Estimates, from a fitted model

Columns: ML-estimated Young's modulus E [GPa]; ML-estimated atomic volume [Å^3]
cubic CoCrMg [Fm-3m]: 144 14.20
Sm7Fe6Ni16: 110 15.59
Si2Yb1.8Sc0.2O7: 189 12.40
Ta3Rb3H5N: 43.6 18.43
Zn3Ti4SrO12: 247 10.61
Al2Nb: 231 16.07
Ti3Si0.11Ge0.89C2: 320 12.22
NbTaSi4: 363 14.51
Cu2Ga0.02Ge0.98Se3: 58 21.7
B4Fe2W: 425 8.45
P4H4C10S4: 16.3 15.21
Hf0.19Ti0.81: 117 18.51
MnSnNb: 161 17.68
MgSrSi: 79 25.4
Co4P: 199 11.08
Fe1.77Ge2.23N0.86: 205 12.75